Estimated by a model fitted to DFT

Within ML-estimated HSE06, substitutional Ge on the Ga site with F at a site normally held by Sb as its nearest neighbour in cubic GaSb (remark: shallow levels aren't counted) is found to have a transition level above valence band (+1/-1) of 0.42 eV.

The Al_Zr-Cu_Zr pair in Hf0.5Zr0.5O2 in hafnia's polar orthorhombic form, with Hf and Zr in alternate (001) planes was studied in ML-predicted HSE06 (remark: shallow levels aren't counted), where its -3/-4 charge-state transition energy above the VBM equals 3.26 eV.

Gallium substituting for silicon beside substitutional gallium on the oxygen sublattice in α-quartz SiO2 was studied in estimated HSE06 (remark: shallow levels aren't counted), where its transition level for +2/+1 relative to the VBM equals 2.23 eV.

A Mg atom occupying an Y site beside substitutional Ca on the Y sublattice in cubic Y2O3 was studied in ML-estimated HSE06 (remark: shallow levels aren't counted), where its transition level above valence band (0/-1) equals 1.31 eV.

Within estimated HSE06, the Si-on-Cd substitution paired with one Zn atom in place of a host Cd atom at nearest-neighbour distance in zinc-blende CdTe [F-43m] (remark: shallow levels aren't counted) is found to have a transition level above valence band (+2/0) of 1.32 eV.

Within estimated HSE06, N at a site normally held by O and N at a site normally held by O side by side in A-type La2O3 (remark: shallow levels aren't counted) is found to have a (+2/+1) level measured from the valence band maximum of 2.54 eV.

Within ML-estimated HSE06, Sn on C's site next to interstitial Cu in diamond (remark: shallow levels aren't counted) is found to have a thermodynamic charge transition level (0/-1) from the valence band of 4.07 eV.

The nearest-neighbour configuration of one Ta atom in place of a host Be atom and Y occupying one Be site in alpha-BeO was studied in ML-estimated HSE06 (remark: shallow levels aren't counted), where its ε(+2/+1) above the valence band maximum equals 6.32 eV.

Within surrogate HSE06, Ba on Zr's site next to Ga on Zr's site in baddeleyite (ZrO2) (remark: shallow levels aren't counted) is found to have a ε(0/-1) referenced to the valence band edge of 0.84 eV.

The O_C-Fe_i complex in zinc-blende SiC was studied in ML-estimated HSE06 (remark: shallow levels aren't counted), where its ε(+1/0) − E_V equals 1.94 eV.

Within estimated HSE06, the N monovacancy and Na at an interstitial site on neighbouring sites in wurtzite AlN (remark: shallow levels aren't counted) is found to have a E(+2/+1) − E_VBM of 3.21 eV.

Within ML-estimated HSE06, Ti on Ce's site next to interstitial Li in ceria (CeO2) [Fm-3m] (remark: shallow levels aren't counted) is found to have a (+2/+1) level measured from the valence band maximum of 0.65 eV.

The Ag-on-Ga substitution adjacent to one Be atom in place of a host Ga atom in zinc-blende GaAs [F-43m] was studied in estimated HSE06 (remark: shallow levels aren't counted), where its transition level above valence band (-1/-2) equals 0.43 eV.

Within ML-HSE06, the S_N substitutional defect adjacent to O at an interstitial site in wurtzite GaN (remark: shallow levels aren't counted) is found to have a transition level above valence band (+1/-1) of 2 eV.

Substitutional Sn on the Hf site as a nearest neighbour of an extra Ni atom between lattice sites in monoclinic HfO2 was studied in surrogate HSE06 (remark: shallow levels aren't counted), where its -2/-3 charge-state transition energy above the VBM equals 5.68 eV.

Within estimated HSE06, the B_Si-S_Si pair in diamond cubic Si [Fd-3m] (remark: shallow levels aren't counted) is found to have a E(+1/0) − E_VBM of 0.84 eV.